Estimates for ideal, clean interfaces

ML-predicted r²SCAN+rVV10 gives tetragonal dititanium nitride (110) on a cubic LaMg (100) substrate a W_sep of 2.2 J/m².

ML-predicted r²SCAN+rVV10 gives C2/c Cu6Sn5(001) on Pm-3m NiAl(111) a W_sep of 3 J/m².

ML-predicted r²SCAN+rVV10 predicts that calcium (111)/gallium oxide (0001) (corundum type) (remark: this method failed a lab check: a work of adhesion's change between two substrates) has a W_sep of 2.5 J/m².

ML-predicted r²SCAN+rVV10 predicts that loellingite iron diarsenide (101) on a cubic lanthanum phosphide (100) substrate has a W_sep of 1.7 J/m².

ML-predicted r²SCAN+rVV10 gives Pm-3m VRh3(110) on R-3 CaSnF6(01-12) (remark: this method failed a lab check: work of separation) a W_sep of 1 J/m².

ML-predicted r²SCAN+rVV10 predicts that fcc palladium (110) on a tetragonal barium peroxide (001) substrate (remark: this method failed a lab check: work of separation) has a W_sep of 1 J/m².

ML-predicted r²SCAN+rVV10 predicts that AlB2-type yttrium disilicide (10-10) on a cubic calcium fluoride (111) substrate (remark: this method failed a lab check: work of separation) has a W_sep of 0.3 J/m².

ML-predicted r²SCAN+rVV10 gives R-3m RbErS2(10-14) on P63/mmc SrAgP(0001) a W_sep of 0.9 J/m².

ML-predicted r²SCAN+rVV10 predicts that orthorhombic Ru₄Si₃ (010) on an orthorhombic chromium monoboride (021) substrate has a W_sep of 5 J/m².

ML-predicted r²SCAN+rVV10 predicts that cubic TiIr₃ (111) on a tetragonal molybdenum disilicide (001) substrate has a W_sep of 4.7 J/m².

ML-predicted r²SCAN+rVV10 predicts that hexagonal palladium silicide (0001) on a cubic zirconium carbide (100) substrate has a W_sep of 2.6 J/m².

ML-predicted r²SCAN+rVV10 predicts that hexagonal niobium diselenide (0001) on a hexagonal Mo₂GaC (10-12) substrate has a W_sep of 1.6 J/m².